Read every value below as a machine-learned estimate of what the stated method would give, not as a calculation or measurement. Some random noise has been added.

Evaluating the binding energy (positive means attraction) for neutral pair from neutral constituents for Re on Si's site next to interstitial Fe in zinc-blende SiGe (F-43m, an ordered alloy) with estimated DFT-HSE06 gives about 2.1 eV.
In this work, the pairing energy for neutral pair from neutral constituents (isolated defects minus complex) for the S-Ba pair (S_i–Ba_Si) in Si at the estimated DFT-HSE06 level is 2.5 eV.
With exchange and correlation described by estimated DFT-HSE06, the binding energy (neutral defects, energy released on pairing) for the (Zr$_{Ge}$ + Cl$_{Ge}$) complex in germanium is 2.7 eV.
The entry for the Cu-In pair (Cu_i–In_Si) in diamond cubic Si records the estimated DFT-HSE06 binding energy Eb (positive means attraction) for neutral defects as 1.59 eV.
Turning to Ag on Ge's site next to interstitial C in diamond-cubic Ge (Fd-3m), the estimated DFT-HSE06 binding energy (positive if they attract) (between neutral defects) amounts to 1.8 eV.
In this work, the binding energy Eb (positive if bound) for neutral pair from neutral constituents for an aluminum interstitial neighboring an aluminum substitutional (Alᵢ–Al_{Si}) in Si at the estimated DFT-HSE06 level is 1.9 eV.
What does estimated DFT-HSE06 give for the binding energy (positive if they attract) (between neutral defects) of Sn on Si's site next to interstitial Ni in diamond cubic Si (Fd-3m)? 0.4 eV.
Entry for the Co_i–Cr_Si center in zinc blende Si0.5Ge0.5 (ordered mixed crystal): estimated DFT-HSE06 pairing energy for neutral pair from neutral constituents (isolated defects minus complex) = about 1.91 eV.
With the estimated DFT-HSE06 functional, the binding energy of the complex for neutral pair from neutral constituents (energy cost of separating the pair) for a Ga substitutional neighboring a Mn substitutional in diamond-cubic Ge works out to about 0.3 eV.
For the B-H pair (B_Si–H_i) in zinc-blende SiGe (alloy in an ordered configuration), the E_bind (neutral defects, positive means attraction) expected from estimated DFT-HSE06 is about 1.7 eV.
Estimated DFT-HSE06 puts the association energy for neutral pair from neutral constituents (energy released on pairing) for an oxygen interstitial defect adjacent to tantalum replacing germanium (Oᵢ–Ta_Ge) in zinc-blende Si₀.₅Ge₀.₅ (ordered arrangement of the alloy atoms) at 2.2 eV.
